Estimated by a model fitted to DFT

| formula | space group | system | functional | remark | result |
|---|---|---|---|---|---|
| diamond-cubic Ge | Fd-3m | Ag on Ge's site next to S on Ge's site | ML-predicted HSE06 hybrid DFT | shallow levels aren't counted | transition level above valence band (+1/0) 0.15 eV |
| cadmium(II) telluride (CdTe) | - | As_{Te}-O_{Te} pair | ML-estimated HSE06 hybrid DFT | shallow levels aren't counted | transition level above valence band (+1/-1) 0.27 eV |
| wurtzite GaN | P63mc | F on N's site next to interstitial Ga | ML-estimated HSE06 hybrid DFT | shallow levels aren't counted | transition level above valence band (+3/+1) 1.95 eV |
| hafnium zirconate (HfZrO4) | Pc, No. 7 | Ga_{Hf}-Ge_{Hf} pair, long-range-ordered alloy | ML-estimated HSE06 hybrid DFT | shallow levels aren't counted | transition level above valence band (0/-1) 0.95 eV |
| gallium(III) antimonide (GaSb) | - | Ti_{Ga}-Be_{i} pair | ML-estimated HSE06 hybrid DFT | shallow levels aren't counted | transition level above valence band (+3/+1) 0.02 eV |
| cubic ceric oxide | - | Mg_{Ce}-Ti_{Ce} pair | ML-predicted HSE06 hybrid DFT | shallow levels aren't counted | transition level above valence band (+1/0) 0.78 eV |
| InGaZnO4 | P2/m | Ti on Zn's site next to a vacancy of In, an ordered alloy | surrogate HSE06 hybrid DFT | shallow levels aren't counted | transition level above valence band (+2/0) 0.66 eV |
| gallium monoarsenide (GaAs) | - | Se_{As}-Sn_{Ga} pair | ML-estimated HSE06 hybrid DFT | shallow levels aren't counted | transition level above valence band (+2/0) 1.03 eV |
| β-trisilicon tetranitride | - | La_{Si}-Va_{Si} pair | estimated HSE06 hybrid DFT | shallow levels aren't counted | transition level above valence band (-1/-2) 2.12 eV |
| wurtzite AlN | P63mc | interstitial N next to interstitial Na | ML-HSE06 hybrid DFT | shallow levels aren't counted | transition level above valence band (0/-2) 4.42 eV |
| α-Al2O3 | R-3c | Si on Al's site next to interstitial Mn | ML-predicted HSE06 hybrid DFT | shallow levels aren't counted | transition level above valence band (+2/+1) 4.89 eV |
| monoclinic HfO2 | P21/c | N on O's site next to a vacancy of O | surrogate HSE06 hybrid DFT | shallow levels aren't counted | transition level above valence band (+7/+6) 0.21 eV |
| C | Fd-3m | N on C's site next to Sb on C's site | ML-HSE06 hybrid DFT | shallow levels aren't counted | transition level above valence band (+2/+1) 2.11 eV |
| 2H-tungsten(IV) selenide | - | Be_{W}-Ta_{W} pair | surrogate HSE06 hybrid DFT | shallow levels aren't counted | transition level above valence band (-1/-2) 0.86 eV |
| rutile tin(IV) oxide | - | C_{Sn}-Ga_{Sn} pair | ML-estimated HSE06 hybrid DFT | shallow levels aren't counted | transition level above valence band (+1/0) 0.66 eV |
| zinc monoxide (ZnO) | - | P_{Zn}-Re_{Zn} pair | ML-estimated HSE06 hybrid DFT | shallow levels aren't counted | transition level above valence band (+6/+5) 0.35 eV |
| argutite (germanium(IV) oxide) | - | Cr_{i}-Ni_{i} pair | estimated HSE06 hybrid DFT | shallow levels aren't counted | transition level above valence band (+2/+1) 2.68 eV |
| bixbyite In2O3 | Ia-3 | Si on O's site next to interstitial Li | estimated HSE06 hybrid DFT | shallow levels aren't counted | transition level above valence band (+5/+3) 1.49 eV |
| hafnon (hafnium(IV) silicate) | - | Al_{Hf}-Va_{O} pair | ML-estimated HSE06 hybrid DFT | shallow levels aren't counted | transition level above valence band (+1/-1) 4.19 eV |
| zinc telluride (ZnTe) | - | Ge_{Zn}-Y_{Zn} pair | estimated HSE06 hybrid DFT | shallow levels aren't counted | transition level above valence band (+1/-1) 2.15 eV |
| monoclinic zirconium(IV) oxide | - | Sc_{Zr}-W_{Zr} pair | ML-HSE06 hybrid DFT | shallow levels aren't counted | transition level above valence band (+2/+1) 0.25 eV |
| 4H-carborundum | - | As_{Si}-Zn_{C} pair | ML-predicted HSE06 hybrid DFT | shallow levels aren't counted | transition level above valence band (+1/0) 0.74 eV |
| cubic boron nitride | - | Mn_{B}-N_{B} pair | ML-HSE06 hybrid DFT | shallow levels aren't counted | transition level above valence band (+2/+1) 1.24 eV |
| rhombohedral lanthanum aluminium oxide | - | Ca_{La}-W_{Al} pair | ML-predicted HSE06 hybrid DFT | shallow levels aren't counted | transition level above valence band (0/-1) 4.63 eV |